Estimates, from a fitted model

For each compound: ML-estimated Debye temperature [K]; ML-estimated formation energy [eV/atom]; ML-estimated Youngs modulus [gigapascals]; ML-estimated atomic volume Ω [Å³]; ML-estimated total thermal conductivity [W m⁻¹ K⁻¹]
YCo3Pd | 327 -0.33 150 14.89 18.5
cubic Zn$_{3}$Fe$_{4}$Si$_{3}$SO$_{12}$ (space group P$\bar{4}$3n, cubic) | 448 -2.17 110 13.35 2.87
Ce$_{3}$Rh | 130 -0.47 33 28.7 1.26
LaOHoS2 | 290 -2.97 100 20.7 1.71
CeRuB2 | 394 -0.65 220 12.96 7.3
MgPd$_{2}$Ta | 268 -0.47 150 15.84 23.6
RuTi$_{2}$ | 425 -0.50 180 15.26 30.2
SrIrN$_{3}$ | 350 -0.15 160 13.22 12.0
SrGeTe$_{3}$ | 161 -0.80 31 33.4 0.63
Ga$_{2}$Fe | 401 -0.16 160 13.72 3.23
PrIn0.03Pt2Pb0.97 | 191 -0.82 100 21.7 13.4
Mn$_{1.95}$Er$_{0.2}$Ir$_{5}$O$_{2}$ | 292 -0.74 240 13.20 11.3
tetragonal SiP$_{2}$W$_{5}$ (space group I4/mcm, tetragonal) | 362 -0.26 320 14.18 13.2
Ar$_{0.99}$Hg$_{0.01}$ | 87.1 -1.09 3.6 39.5 4.08